Estimates, from a fitted model

Columns: ML-estimated heat of formation [eV/at.]; ML-estimated characteristic Debye temperature [kelvins]; ML-estimated room-temperature thermal conductivity [W/(m K)]
Li2ReCl6: -1.38, 208, 1.34
Fe4Mo3C5: -0.06, 555, 17.3
BaSiBr6: -1.63, 147, 0.57
Sr3Ti5: 0.06, 223, 9.4
IN [Cmcm]: 0.56, 121, 2.72
F4Os: -1.68, 223, 3.14
HgTcCl4Br2: -0.78, 136, 0.69
Zn3Ga6Tc2O16: -1.98, 459, 3.28